Sr₂CeRuO₆ (Fm-3m, No. 225) / ML-r2SCAN / bulk modulus: 158 GPa
a-ZrO₂–MgSc interface / ML-r2SCAN (remark: a learned potential made the glass) / unrelaxed work of separation: 3.4 J/m²
Re₂FePd (P6₃/mmc, No. 194) / ML-PBEsol / shear modulus: 140 GPa
PrNbO₄(010)/InGaAs₂(001) [zincblende (100)] heterojunction / ML-r2SCAN+rVV10 with HSE06 band edges (remark: 4f levels left out) / valence offset (film less substrate): -4.1 eV
SrMg2Sb2 (P-3m1), Sb vacancy, in the growth that favours it most / ML-r2SCAN+rVV10 with HSE06 band edges (remark: further charges may be stable) / formation energy with Fermi level in mid gap: 1.5 eV
PtSb(10-10) on top of FeNi(001) / ML-r2SCAN+rVV10 (remark: this method failed a lab check) / work of separation: 2.6 J/m²
olivine-type Mg₂GeSe₄ / ML-HSE06 / electronic permittivity: 5.9
Al9Zn2Bi3Te9S3 (Cm), Bi migration by the vacancy mechanism, charge: 1, path: the easiest / ML-r2SCAN+rVV10 on a learned potential's paths / migration barrier: 1.2 eV